Calculated results with some random noise added

monoclinic hafnium oxide, diffusion of interstitial molybdenum, q = +2, unpaired electrons: 2
functional: approximate DFT (r2SCAN)
migration energy along [1 0 1]: 3.19 eV

4H-silicon carbide, boron–fluorine defect pair (B_Si–F_i)
functional: approximate hybrid DFT (HSE06)
remark: B_Si–F_i can rearrange into a lower defect
E_bind (neutral defects, isolated defects minus complex): 4 eV